According to ML-HSE06 + spin-orbit coupling, the In0.1875Ga0.8125As0.25Sb0.75–In0.4375Ga0.5625As0.8125P0.1875 heterointerface on a (110) GaSb substrate (remark: this method failed a lab check) has a valence band lineup (first layer measured from the second layer) of 0.4 eV. At the ML-HSE06 + spin-orbit coupling level, the AlP0.6875As0.3125–In0.125Ga0.875As0.6875P0.3125 heterointerface on a (001) GaAs substrate (remark: this method failed a lab check) shows a valence band lineup (first layer measured from the second layer) of -0.7 eV.